Surrogate-model predictions

According to surrogate DFT-HSE06, a pair made of an arsenic atom occupying a carbon lattice site and a chlorine atom occupying a carbon lattice site in 3C-SiC (remark: shallow levels aren't counted) has a (2+/+) charge transition level above the VBM of 2.06 eV.
At the surrogate DFT-HSE06 level, N on O's site next to interstitial O in α-quartz SiO2 (P3221) (remark: shallow levels aren't counted) shows a (+/0) charge transition level above the VBM of 1.83 eV.
According to ML-estimated DFT-HSE06, Mo on In's site next to Si on O's site in bixbyite In2O3 (Ia-3) (remark: shallow levels aren't counted) has a (3+/2+) charge transition level above the VBM of 1.35 eV.
At the ML-predicted DFT-HSE06 level, a pair made of a cadmium atom occupying an aluminum lattice site and a lithium atom occupying an aluminum lattice site in w-AlN (remark: shallow levels aren't counted) shows a (-/2-) charge transition level below the CBM of 3.95 eV.
At the ML-estimated DFT-HSE06 level, Sr on Hf's site next to Zn on Hf's site in HfZrO4 (Pc) (an ordered alloy) (remark: shallow levels aren't counted) shows a (0/-) charge transition level below the CBM of 4.44 eV.
According to ML-predicted DFT-HSE06, a pair made of bromine at a substitutional site and an iron interstitial in Si-I (remark: shallow levels aren't counted) has a (2+/+) charge transition level above the VBM of 0.39 eV.
At the surrogate DFT-HSE06 level, a pair made of an indium atom occupying a hafnium lattice site and an iron interstitial in monoclinic HfO2 (No. 14) shows a pairing energy (positive = bound) for In_Hf′ + Fe_i^{•••} ⇌ (In_Hf–Fe_i)^{••} of 1.11 eV.
According to surrogate DFT-HSE06, a pair made of a tantalum atom occupying an aluminum lattice site and an oxygen-site vacancy in α-Al2O3 has a pairing energy (positive = bound) for Ta_Al′ + V_O^{×} ⇌ (Ta_Al–V_O)′ of 2.58 eV.
At the ML-estimated DFT-HSE06 level, a pair made of a copper atom occupying a gallium lattice site and a sodium atom occupying a gallium lattice site in zinc-blende GaAs (remark: shallow levels aren't counted) shows a (-/2-) charge transition level above the VBM of 0.4 eV.
According to ML-DFT-HSE06, La on C's site next to interstitial O in C (Fd-3m) has a pairing energy (positive = bound) for La_C′ + O_i′′ ⇌ (La_C–O_i)′′′ of 0.74 eV.
According to ML-estimated DFT-HSE06, Nb on Cd's site next to a vacancy of Cd in zinc-blende CdTe (F-43m) has a pairing energy (positive = bound) for Nb_Cd^{•} + V_Cd′′ ⇌ (Nb_Cd–V_Cd)′ of 0.61 eV.
At the estimated DFT-HSE06 level, a pair made of a fluorine atom occupying a silicon lattice site and a chromium interstitial in zinc-blende Si0.5Ge0.5 (an ordered alloy) (remark: shallow levels aren't counted) shows a (0/-) charge transition level above the VBM of 0.9 eV.
At the ML-estimated DFT-HSE06 level, a pair made of a sulfur atom occupying an oxygen lattice site and a copper interstitial in monoclinic ZrO2 (No. 14) shows a pairing energy (positive = bound) for Fermi level at the host's own trapped hole's level of -2.13 eV.
At the ML-DFT-HSE06 level, a pair made of a gallium atom occupying a zinc lattice site and a manganese atom occupying a zinc lattice site in wurtzite ZnO shows a pairing energy (positive = bound) for Ga_Zn^{•} + Mn_Zn^{×} ⇌ (Ga_Zn–Mn_Zn)^{•} of 0.06 eV.
At the ML-DFT-r2SCAN level, Ag migration by the vacancy mechanism in Rh (Fm-3m) (fcc, on Rh's site, paired with a vacancy of Rh) shows a migration barrier of 1.85 eV.
According to ML-predicted DFT-r2SCAN, Al_i migration in ZrSiO4 (No. 141) (zircon-type, singly positive) has a migration barrier of 1.3 eV.